# ML estimates (not first-principles results)

Formula & Space group & System & Method & Remark & Result \\
\hline
amorphous Ti24S33Se43 & - & - & ML-r2SCAN+rVV10 & a learned potential made the glass & per-atom formation energy -0.83 eV atom⁻¹ \\
V2ZrMo & Fm-3m & (110) surface & ML-r²SCAN & - & hydrogen adsorption energy calculated with the r²SCAN functional -1.10 eV \\
Au8PtZn2 & C2/m & - & ML-r²SCAN & - & free-carrier plasma frequency 6.57 eV \\
YSc$_{4}$Si$_{4}$ (yttrium scandium silicide) & P2$_{1}$2$_{1}$2$_{1}$, no. 19 & (010) surface plane & ML-r²SCAN & - & E$_{surf}$ 1.34 J/m^2 \\
Sr$_{5}$O$_{2}$(PO$_{4}$)$_{2}$ & P-1, no. 2 & (001) surface plane, from the bulk band edges & ML-HSE & - & VBM depth below vacuum 4.48 eV \\
Sc3CuC2 & P63/mmc & (10-10) surface & ML-r²SCAN & - & E$_{surf}$ 1.26 J/m^2 \\
ordered InSe$_{0.5}$S$_{0.5}$ & P-6m2, no. 187 & - & ML-r2SCAN+rVV10 & - & conduction-band effective mass 0.135 m0 \\
Tm$_{2}$ZnS$_{4}$ (thulium zinc sulfide) & Pnma, no. 62 & antisite sulfur on the zinc sublattice (S$_{\mathrm{Zn}}$) & ML-r2SCAN+rVV10 with HSE06 band edges & further charges may be stable; 4f levels left out & trap level E$_{t}$ − E$_{v}$ (0/-) 1.50 eV \\
CsPrMgTe3 & Cmcm & (130) surface, from the bulk band edges & ML-HSE & 4f levels left out & VBM depth below vacuum 4.93 eV \\
Ba$_{2}$CoO$_{6}$ (barium cobalt oxide) & Cmcm, no. 63 & - & ML-r²SCAN & - & heat of formation -1.64 eV atom⁻¹ \\
CaNiTh4 & P-6m2 & - & ML-r²SCAN & - & electron-phonon resistivity at 300 K 81 μΩ-cm \\
Zr-Nb-Sn compound ZrNbSn & I4/mmm, no. 139 & - & ML-GGA-PBEsol & - & bulk modulus B$_{0}$ 133 GPa \\
Sc-Pd-Al compound Sc$_{5}$Pd$_{2}$Al$_{4}$ & Pbam, no. 55 & - & ML-r²SCAN & - & free-carrier plasma frequency 2.79 eV \\
Pb$_{6}$SiO$_{8}$ & P6$_{3}$mc, no. 186 & - & ML-r²SCAN & - & modulus of rigidity (G) 17.0 GPa \\
bilayer MnTe & - & - & ML-r2SCAN+rVV10 & this method failed a lab check & work of adhesion (W$_{ad}$) 0.318 J/m^2 \\
Mg$_{2}$Al$_{2}$S$_{5}$ (magnesium aluminum sulfide) & P-3m1, no. 164 & - & ML-HSE06 with spin-orbit coupling where it matters, over all directions & - & conduction-band effective mass 0.44 m0 \\
NiGa$_{2}$O$_{4}$ (nickel gallium oxide) & P4$_{1}$22, no. 91 & (110) surface plane & ML-r²SCAN & - & VBM depth below vacuum 5.56 eV \\
a-HfO$_{2}$ with a largely disordered ZnZr metal gate, interfacial oxygen 4.5 nm⁻² & - & - & ML-r²SCAN & a learned potential made the glass; this method failed a lab check & gate electrode EWF 3.72 eV \\
Rb2Ca3Mn4HgCl18 & P4/mnc & - & ML-r2SCAN+U+rVV10 & - & heat of formation -2.00 eV atom⁻¹ \\
interface between Au (001) and CaF$_{2}$ (111) & - & - & ML-r2SCAN+rVV10 with HSE06 band edges & - & Schottky barrier to the conduction band 4.62 eV \\
interface between RuAl (110) and rutile-structured GeO$_{2}$ (101) & - & - & ML-r2SCAN+rVV10 with HSE06 band edges & - & Schottky barrier to the conduction band 0.61 eV \\
Li$_{2}$Se (lithium selenide) & Fm-3m, no. 225 & - & ML-HSE & - & electronic part of the relative permittivity (ε$_{el}$) 4.02 \\
NiThS$_{2}$ (nickel thorium sulfide) & P2$_{1}$/c, no. 14 & - & ML-r2SCAN+rVV10 & - & average linear thermal expansivity at room temperature 10.2 10⁻⁶/K \\
Y$_{4}$GaPTe$_{2}$ & P2/m, no. 10 & - & ML-r2SCAN+rVV10 & - & modulus of rigidity (G) 41.8 GPa \\